Mg<sub>2</sub>Nb<sub>2</sub>O<sub>7</sub> (P2<sub>1</sub>/c, no. 14) by ML-r2SCAN (remark: without LO-TO splitting) -> maximum zone-center phonon frequency (no LO-TO splitting) 921 cm-1
BaF<sub>7</sub>Sb (P-1, no. 2) by ML-r2SCAN (remark: without LO-TO splitting) -> maximum zone-center phonon frequency (no LO-TO splitting) 655 cm-1